Machine-learning estimates, not calculations

formula, theory, remark, ideal work of separation [J/m2]
orthorhombic ZrSi2 (021) deposited on hexagonal Os (10-11), ML-predicted r2SCAN+rVV10, -, 5.03
P6/mmm LaCu2(0001) on R-3m RbSmS2(10-11), ML-predicted r2SCAN+rVV10, this method failed a lab check: work of separation, 1.32
rhombohedral PdCoO2 (01-12) deposited on orthorhombic YCuS2 (100), ML-predicted r2SCAN+rVV10, this method failed a lab check: work of separation, 1.57
cubic Nb3Au (100) deposited on hexagonal Ti2GaN (0001), ML-predicted r2SCAN+rVV10, -, 4.68
tetragonal Pd4Se (100) deposited on orthorhombic LaScO3 (100), ML-predicted r2SCAN+rVV10, this method failed a lab check: work of separation, 1.37
cubic Pd (110) deposited on cubic Al (110), ML-predicted r2SCAN+rVV10, -, 5.77
triclinic HfZrO4 (001) [baddeleyite (001)] deposited on tetragonal Sm2O2Te (101), ML-predicted r2SCAN+rVV10, -, 1.62
cubic Ir3Ge7 (100) deposited on cubic NaBr (110), ML-predicted r2SCAN+rVV10, this method failed a lab check: work of separation, 0.51
La(111) on BN(0001) (layered boron nitride structure), ML-predicted r2SCAN+rVV10, this method failed its lab check, 0.33
P63/mmc Sr(10-11) on P63mc MgTe(10-10), ML-predicted r2SCAN+rVV10, this method failed a lab check: work of separation, 0.79
Fe (110)/La2SiO5 (100) (X1 oxyorthosilicate structure), ML-predicted r2SCAN+rVV10, this method failed a lab check: a work of adhesion's change between two substrates, 1.2
tetragonal TiGa3 (001) deposited on TaN (10-10) (P-6m2), ML-predicted r2SCAN+rVV10, -, 2.36
hexagonal TaS2 (0001) deposited on cubic TaC (100), ML-predicted r2SCAN+rVV10, -, 1.17
orthorhombic PtSi (011) deposited on orthorhombic RuB2 (001), ML-predicted r2SCAN+rVV10, -, 3.06
monoclinic Pt3Si (10-1) deposited on cubic ScPt3 (100), ML-predicted r2SCAN+rVV10, -, 3.58
monoclinic ZrTe3 (001) deposited on cubic Ta (100), ML-predicted r2SCAN+rVV10, -, 2.6
cubic ErAs (100) deposited on hexagonal Ta2GaC (0001), ML-predicted r2SCAN+rVV10, -, 2.68
Co (0001)/CdF2 (111) (fluorite structure), ML-predicted r2SCAN+rVV10, this method failed a lab check: a work of adhesion's change between two substrates, 0.85
TaN (10-10) (P-6m2) deposited on tetragonal NbPd3 (001), ML-predicted r2SCAN+rVV10, -, 3.2
cubic Pb (100) deposited on tetragonal NbP (001), ML-predicted r2SCAN+rVV10, -, 2.5
Pnma MoGe2(101) on Pnma Ca2GeO4(100), ML-predicted r2SCAN+rVV10, this method failed a lab check: work of separation, 1.3
cubic ErAs (100) deposited on orthorhombic Pd2B (010), ML-predicted r2SCAN+rVV10, -, 1.78
TiSi2 (010) (Cmcm) deposited on orthorhombic Y4C5 (110), ML-predicted r2SCAN+rVV10, -, 2.77
Rh (111)/SnO2 (100) (rutile structure), ML-predicted r2SCAN+rVV10, this method failed a lab check: a work of adhesion's change between two substrates, 1.68
cubic Cu (100) deposited on orthorhombic KCuO2 (010), ML-predicted r2SCAN+rVV10, this method failed a lab check: work of separation, 0.32
Cd(0001) on Ti-ended Ti2SnC(0001) (211 MAX structure), ML-predicted r2SCAN+rVV10, "this method has passed no lab check, and failed one on pairs that react", 2.84
Pbcn Mo2C(010) on I4/mmm In(101), ML-predicted r2SCAN+rVV10, -, 2.63
Sr (111)/TaSi2 (0001) (C40 structure), ML-predicted r2SCAN+rVV10, "this method has passed no lab check, and failed one on pairs that react", 1.93
cubic YIr2 (110) deposited on hexagonal Ta2GaC (0001), ML-predicted r2SCAN+rVV10, -, 5.3
Os (0001)/YAlO3 (010) (orthorhombic perovskite structure), ML-predicted r2SCAN+rVV10, this method failed a lab check: a work of adhesion's change between two substrates, 2.16
Pm-3m TmTl(111) on I-42d CuAlS2(103), ML-predicted r2SCAN+rVV10, this method failed a lab check: work of separation, 2.07
hexagonal YB2 (11-20) deposited on tetragonal Sn (110), ML-predicted r2SCAN+rVV10, -, 2.15